| Formula | Space group | System | Method | Remark | Result |
|---|---|---|---|---|---|
| LaCl2F | Immm | - | ML-r2SCAN+rVV10 | - | hole mass 2.0 m_e |
| β-Al1.25Ga0.75O3/β-Al0.25In0.25Ga1.5O3 heterojunction, (001) orientation, at the in-plane lattice constant of β-Al0.25Ga1.75O3 | - | - | an ML model of a dielectric-dependent hybrid + SOC | this method failed a lab check | electron barrier from the first layer into the second -1.1 eV |
| a-Si0.77Sc0.23O1.59N0.197 | - | - | ML-DFT-HSE06 | a learned potential made the glass | estimated gap with tail states 4.8 eV |
| beta-Ta3Ge | - | - | ML-DFT-r2SCAN | - | mean linear thermal expansion at 300 K 6 ppm/K |
| interface between Sm0.6Ga0.4O1.5 and WS2 monolayer | - | - | ML-r2SCAN with hybrid band edges | a learned potential made the glass; this method failed a lab check; 4f levels left out | electron barrier 2.2 eV |
| NiSb/4H-SiC(0001) metal-semiconductor junction | - | - | ML-DFT-r2SCAN | - | interface energy 1.6 J/m² |
| Ta4In3O12 | Im-3m | neutral vacancy on the O sublattice (V_O), under oxygen-rich conditions | ML-DFT-r2SCAN | - | defect formation energy 5.1 eV |
| ZnBa3Si5 | P-62m | - | ML-DFT-r2SCAN | - | bulk modulus 51 GPa |
| LaCoO3 | R-3c | - | ML-r2SCAN+U and HSE06 | - | static permittivity 26 |
| Sr3As4(010) with a TaP(101) overlayer | - | - | ML-r2SCAN+rVV10 | this method failed a lab check | work of separation 1.6 J/m² |
| amorphous Ga67Al33 oxynitride with 7% N | - | - | ML-DFT-HSE06 | a learned potential made the glass | estimated gap with tail states 4.0 eV |
| KPN3 | P1 | - | ML-DFT-HSE06 | - | static permittivity 6.4 |
| monolayer MoS2 on Mg(0001) | - | - | ML-r2SCAN+rVV10 with HSE06 band edges | this method failed a lab check | electron barrier 0.4 eV |
| AlP(100) with a Pb(100) overlayer, fit 2 | - | - | ML-r2SCAN+rVV10 | this method failed a lab check | work of separation 1.1 J/m² |
| B-terminated CuAl2-type Mo2B(001) covered by Sb(0001) | - | - | ML-r2SCAN+rVV10 | this method failed a lab check | work of separation 1.2 J/m² |
| Ag2O2F6 | I41/a | - | ML-r2SCAN+rVV10 | - | energy of formation -0.9 eV per atom |
| AlFe5Mo2B2 | P4/mbm | - | ML-DFT-r2SCAN | - | plasma frequency 2.2 eV |
| C4H6LaFO6 | C2/m | (001) surface plane | ML-r2SCAN+rVV10 | - | surface energy 0.3 J/m² |
| Mg(NO3)2 | P21/c | (011) surface | ML-r2SCAN+U+rVV10 | - | ionization potential 8.0 eV |
| Mo2Zn3O9 | P21/m | Cl on the O site (Cl_O) | ML-DFT-HSE06 | further charges may be stable | transition level above valence band (+1/0) 3.1 eV |
| InAuSiTe4 | Pm | - | ML-DFT-r2SCAN | - | mean electron mass 0.3 electron masses |
| ZnWO4(110) with a ZrS2(0001) overlayer | - | - | ML-r2SCAN+rVV10 | this method failed a lab check | work of separation 0.3 J/m² |
| SnNb3Ba4 | P4mm | - | ML-DFT-r2SCAN | - | shear modulus 11 GPa |
| Co16GaMn2Sc9 | R3m | (10-11) surface plane | ML-DFT-r2SCAN | - | work function 3.3 eV |